These calculated values have been blurred a little, so none is exact.

Result for La on Hf's site next to a vacancy of O in HfZrO4 (Pc, an ordered alloy), approximate HSE level, association energy (neutral pair from neutral constituents, energy released on pairing): about 4.60 eV.
For the indium–antimony complex (In_Ge–Sb_Ge) in diamond-cubic Ge (No. 227), the association energy (neutral pair from neutral constituents, energy released on pairing) expected from approximate HSE is 1.8 eV.
According to approximate HSE, the association energy (neutral pair from neutral constituents, energy released on pairing) for the silicon–zinc complex (Si_In–Zn_In) in bixbyite In2O3 (No. 206) equals about 1.94 eV.
System: the germanium–nitrogen complex (Ge_Si–N_Si) in diamond cubic Si (No. 227); functional: approximate HSE; association energy (neutral pair from neutral constituents, energy released on pairing): -0.1 eV.
System: In on Hf's site next to Ta on Hf's site in monoclinic HfO2 (P21/c); functional: approximate HSE; association energy (neutral pair from neutral constituents, energy released on pairing): about 3.8 eV.
Method: approximate HSE; property: association energy (neutral pair from neutral constituents, energy released on pairing); structure: the arsenic–silicon complex (As_B–Si_B) in cubic BAs (No. 216); value: about 0.20 eV.
In this work, the association energy (neutral pair from neutral constituents, energy released on pairing) for N on O's site next to Sr on Hf's site in monoclinic HfO2 (P21/c) (remark: N_O–Sr_Hf(0) has rearranged away from the named sites; the host may rearrange around N_O–Sr_Hf(0); the host may rearrange around Sr_Hf(0)) at the approximate HSE level is 2.83 eV.
For the yttrium–vacancy complex (Y_Hf–v_O) in monoclinic HfO2, we find the approximate HSE association energy (neutral pair from neutral constituents, energy released on pairing) to be about 4.0 eV.
The value we adopt for the approximate HSE association energy (neutral pair from neutral constituents, energy released on pairing) of Cd on Ga's site next to Li on Ga's site in wurtzite GaN (P63mc) (remark: the host may rearrange around Cd_Ga–Li_Ga(0)) is about 1.5 eV.
When the fluorine–fluorine complex (F_i–F_i) in 4H-SiC is treated with approximate HSE, the association energy (neutral pair from neutral constituents, energy released on pairing) is about 3.91 eV.
We report the approximate HSE association energy (neutral pair from neutral constituents, energy released on pairing) for Ca on Ga's site next to Mn on Ga's site in wurtzite GaN (P63mc) as about 1.2 eV.
